Estimates from a network trained on simulations for real and hypothetical materials (not calculations).

| formula | symmetry | case | theory | remark | result |
|---|---|---|---|---|---|
| NiGa2S4 (2L) | - | - | ML-r2SCAN+rVV10 | this method failed a lab check | work of separation 0.27 J/m^2 |
| Sc2Pt2SbAs | Pm | (001) surface | ML-DFT-r2SCAN | - | surface energy γ 1.4 J/m^2 |
| Mg3La2Ge2 | #12 | - | ML-DFT-r2SCAN | - | bulk modulus 54 GPa |
| Ga4SrBaO8 | #26 | - | ML-DFT-r2SCAN | - | ΔHf -2.5 eV per atom |